Values estimated by a neural network for materials that may not exist (not calculations).

ML-r2SCAN meta-GGA predicts that triclinic Cu2BiAsTe4 in P1 has a reflectivity for light of wavelength 633 nm of 56 %. ML-r2SCAN meta-GGA gives rhombohedral Ti2Nb2Mo2CoAl in R-3m a reflectivity for light of wavelength 633 nm of 60 %. ML-r2SCAN meta-GGA gives orthorhombic LaPt5Ge3 in Cmcm a reflectivity for light of wavelength 633 nm of 51 %. ML-r2SCAN meta-GGA predicts that tetragonal Sr8Si12AgPd3Au16 in P-4m2 has a reflectivity for light of wavelength 633 nm of 54 %.